Throughout this document, values are a machine-learned model's estimates of what the named functional would produce, not calculations or measurements. Some random noise has been added.

The entry for a vacant site bordered by two Al in substitutional positions in germanium with an extra ruthenium atom between lattice sites attached records the estimated HSE06 incremental binding energy (separate cluster and interstitial minus the combined complex, all neutral) as 2.9 eV.
Estimated HSE06 | palladium at an interstitial site trapped by the vacancy-dopant cluster MgV in diamond cubic Si (Fd$\bar{3}$m) (remark: all defects neutral) | interstitial trapping energy | 2.79 eV
If you need the binding energy for neutral pair from neutral constituents (energy cost of separating the pair) for Ru on Ge's site next to interstitial Ni in diamond-cubic Ge (Fd-3m), estimated HSE06 gives about 1.0 eV.
If you need the cumulative binding energy for a dopant-vacancy complex of composition STeV in diamond-cubic Ge (remark: all defects neutral), estimated HSE06 gives about 5.0 eV.
Within the estimated HSE06 approximation, the E_bind (isolated defects minus complex) for neutral defects for Cr on Si's site next to Zn on Si's site in zinc-blende SiGe (F-43m, an ordered alloy) takes the value about 0.5 eV.
The entry for a W(i)-Br(Si) pair in zinc-blende SiGe (an ordered alloy) records the estimated HSE06 binding energy for neutral pair from neutral constituents (energy cost of separating the pair) as 1.51 eV.
As for the complex formed when the fluorine interstitial joins a cluster of two B substituted next to a vacancy in diamond-cubic Ge (Fd-3m, #227) (remark: all defects neutral), the interstitial-to-cluster binding energy with estimated HSE06 comes out at about 2.80 eV.
The estimated HSE06 functional places the association energy for neutral defects (isolated defects minus complex) for the complex formed by a substitutional Zn impurity at the Ge site and a substitutional Na impurity at the Si site in zincblende SiGe (compositionally ordered alloy) at 2.1 eV.
With the estimated HSE06 functional, the association energy (neutral defects, isolated defects minus complex) for Ca on Ge's site next to interstitial Al in diamond-cubic Ge (Fd-3m) works out to 2.5 eV.
